Estimates, from a fitted model

Columns: ML-estimated fundamental band gap [electron-volts]; ML-estimated volume per atom [Å³]; ML-estimated heat of formation [eV/atom]; ML-estimated highest zone-center phonon frequency [meV]
B3 I1 O4 is 5.28, 15.86, -2.19, 217
Ba1 Be2 P2 (P-3m1) is 1.23, 18.50, -0.84, 69.0
Y2Zn0.8Cd0.2S4 is 2.63, 23.6, -1.96, 45.4
Ag0.06Cu1.74Te is 1.03, 19.42, -0.14, 25.8
K3Ta9(TeO8)4 is 3.85, 14.79, -2.52, 118
Ge0.42Mo0.58Se0.56S1.44 is 1.48, 20.5, -0.67, 57.5
Li2N2 is 1.99, 9.28, -0.33, 158
In2FeS3.56Se0.44 is 1.30, 22.5, -0.69, 45.2
SrAg2SnTe0.4S3.6 is 1.56, 24.3, -0.83, 44.0
Er0.9Y0.1Ni0.96Sb is 0.17, 20.7, -0.96, 25.1
As1 Sc1 Se4 is 1.28, 25.2, -0.79, 39.5
Ag1 O2 Y1 is 3.69, 16.37, -2.53, 74.3
Al1 Ho1 O2 S1 is 4.66, 13.71, -3.26, 77.0
CaH2N2O7 is 4.52, 11.04, -1.09, 302
Ge0.36TePb0.64 is 0.43, 31.4, -0.31, 12.7
In0.69Ga0.31As (F-43m) is 0.57, 26.2, -0.31, 30.4